Q: What does ML-r2SCANh give for Ag₂HgThPo₄O₁₂ (Immm)?
A: The ε_inf is 5.80.